compound  space group  theory  imaginary part of the interband dielectric function at 3 eV
orthorhombic Nb2MnIr5  Amm2  ML-DFT (r2SCAN)  33
orthorhombic Y2RuPdSi4  Amm2  ML-DFT (r2SCAN)  11
tetragonal GaHf4Se8  P4/mmm  ML-r2SCAN+rVV10  8
monoclinic HfTi2N3  C2/m  ML-DFT (r2SCAN)  2.1
ZrNiSiP  P4/nmm  ML-DFT (r2SCAN)  15
hexagonal Ba3Sn3P2IrAu  P-6m2  ML-r2SCAN+rVV10  11
ScVAg  P4/nmm  ML-DFT (r2SCAN)  14
monoclinic LaY2Ni4Zn2  C2/m  ML-DFT (r2SCAN)  12
tetragonal Sc2Zn9Ba  P4/mmm  ML-DFT (r2SCAN)  13
orthorhombic Ba3Sn4Ga4  Immm  ML-DFT (r2SCAN)  15
hexagonal Sr3Ni(CN)3  P63/m  ML-DFT (r2SCAN)  3.3
AgPbZn2O4  I-42m  ML-DFT (r2SCAN)  1.8
tetragonal Y8MnGa27Ni2  I4/mmm  ML-DFT (r2SCAN)  18
orthorhombic Ca26Mg4InGa  Pbcm  ML-DFT (r2SCAN)  2.8
monoclinic BaSnPd4  C2/m  ML-DFT (r2SCAN)  10
hexagonal Zr6CrAl2  P-62m  ML-DFT (r2SCAN)  16
LaIrSn2As4  P4mm  ML-DFT (r2SCAN)  17
triclinic NaScCd6Ag2Br17  P-1  ML-r2SCAN+rVV10  0.66
tetragonal Sc3Hf2  P4/mmm  ML-DFT (r2SCAN)  11
Ru2MnGa  Fm-3m  ML-DFT (r2SCAN)  23
Sc4CoZn3  Im-3m  ML-DFT (r2SCAN)  13
orthorhombic Y3Mg2Sn3Zn  Amm2  ML-DFT (r2SCAN)  17
La3Zn4  I4/mmm  ML-DFT (r2SCAN)  8
monoclinic Co8Rh2Pt  C2/m  ML-DFT (r2SCAN)  16
orthorhombic ScHfNi3  Cmcm  ML-DFT (r2SCAN)  14
orthorhombic Al3V2Cr2Co2Cu3  Pmm2  ML-DFT (r2SCAN)  19
monoclinic Y3HoSc3Ni2Rh  P21/m  ML-DFT (r2SCAN)  13
orthorhombic Ca6Ag5Sb  Immm  ML-DFT (r2SCAN)  6.3
rhombohedral CuAg5Cd2  R-3m  ML-DFT (r2SCAN)  4.2
orthorhombic Sc2Co9GePd5Pb  Amm2  ML-DFT (r2SCAN)  15
cubic Gd3ZnBiSb3  Fm-3m  ML-r2SCAN+rVV10  15
HfMn2Ni9  P4/mmm  ML-DFT (r2SCAN)  19